Rough figures, taken from calculations and perturbed at random

According to approximate HSE06, N on O's site next to a vacancy of O in Si2N2O (space group Cmc21) has a 0/-1 level relative to the VBM of 1.76 eV. According to approximate HSE06, Ta occupying one Hf site as a nearest neighbour of a single Al atom replacing Zr in HfZrO4 (space group Pc) (an ordered alloy) has a binding energy of the 0 complex of 0.19 eV. At the approximate r2SCAN level, Fe atom at an interstitial site [+3] in ZrO2 (space group P21/c) (monoclinic, unpaired electrons: 3) (remark: If the spin changes on the way, to 5 unpaired electrons, the barrier in r2SCAN could be as low as 2.87 eV; If the spin changes on the way, to 5 unpaired electrons, the barrier in HSE06 could be as low as 2.59 eV) shows a diffusion barrier (along [1 0 1]) of 3.9 eV. According to approximate HSE06, a complex of a vacancy on the Ge sublattice and a vacancy on the Si sublattice at nearest-neighbour separation in zinc-blende SiGe (space group F-43m) (an ordered alloy) (remark: v_Ge–v_Si can rearrange into a lower defect; v_Ge(0) can rearrange into a lower defect) has a binding energy of the complex formed via v_Ge(0) + v_Si(-1) → v_Ge–v_Si(-1) of 2.39 eV.